crystal & symmetry & theory & estimated VBM–CBM gap [eV] \\
\hline
Ga4 S1 Se5 & Imm2 & ML-r²SCAN & 1.31 \\